Formula; Symmetry; Theory; Remark; Result
Cu3WTe3S; P3121; ML-r2SCAN+rVV10; without LO-TO splitting; highest Γ-point phonon frequency 402 1/cm
(11-2) Bi2IrO5 surface; C2/c; ML-r2SCAN+rVV10; -; work function 4.61 eV